Surrogate-model predictions

| crystal | symmetry | system | functional | remark | result |
|---|---|---|---|---|---|
| α-Al2O3 | R-3c | As on Al's site next to Mn on Al's site | estimated hybrid DFT (HSE06) | shallow levels aren't counted | (3+/2+) thermodynamic transition level above the valence band edge 1.35 eV |
| β-gallium oxide | - | F–Ni defect pair (F_{O}–Ni_{Ga}) | estimated hybrid DFT (HSE06) | shallow levels aren't counted | (1+/0) thermodynamic transition level above the valence band edge 0.87 eV |
| monoclinic HfO2 | P21/c | Lu on Hf's site next to N on O's site | surrogate hybrid DFT (HSE06) | shallow levels aren't counted | (4+/3+) thermodynamic transition level above the valence band edge 0.73 eV |
| cubic scandium oxide | - | O–vacancy defect pair (O_{Sc}–Vac_{O}) | ML-estimated hybrid DFT (HSE06) | shallow levels aren't counted | (3-/4-) thermodynamic transition level above the valence band edge 5.36 eV |
| cubic calcium fluoride | No. 225 | Li–Mo defect pair (Li_{Ca}–Mo_{Ca}) | ML-hybrid DFT (HSE06) | shallow levels aren't counted | (2-/3-) thermodynamic transition level above the valence band edge 9.43 eV |
| bixbyite indium oxide | No. 206 | Ca–Ti defect pair (Ca_{In}–Ti_{In}) | ML-estimated hybrid DFT (HSE06) | shallow levels aren't counted | (2+/1+) thermodynamic transition level above the valence band edge 0.1 eV |
| cubic carbon | No. 227 | As–Cu defect pair (As_{C}–Cuᵢ) | ML-predicted hybrid DFT (HSE06) | shallow levels aren't counted | (2+/1+) thermodynamic transition level above the valence band edge 1.96 eV |
| wurtzite GaN | P63mc | Si on Ga's site next to a vacancy of Ga | surrogate hybrid DFT (HSE06) | shallow levels aren't counted | (1-/2-) thermodynamic transition level above the valence band edge 1.88 eV |
| anatase titanium dioxide | - | Se–Cl defect pair (Se_{O}–Clᵢ) | estimated hybrid DFT (HSE06) | shallow levels aren't counted | (5+/3+) thermodynamic transition level above the valence band edge 1.46 eV |
| monoclinic ordered Hf₀.₅Zr₀.₅O₂ | No. 7 | Y–Cu defect pair (Y_{Hf}–Cuᵢ), ordered alloy | ML-estimated hybrid DFT (HSE06) | shallow levels aren't counted | (2+/1+) thermodynamic transition level above the valence band edge 0.67 eV |
| monoclinic zirconia | - | As–N defect pair (As_{O}–N_{O}) | ML-estimated hybrid DFT (HSE06) | shallow levels aren't counted | (0/2-) thermodynamic transition level above the valence band edge 3.13 eV |
| 3C-silicon carbide | - | Cl–vacancy defect pair (Cl_{C}–Vac_{Si}) | ML-hybrid DFT (HSE06) | shallow levels aren't counted | (0/1-) thermodynamic transition level above the valence band edge 2.23 eV |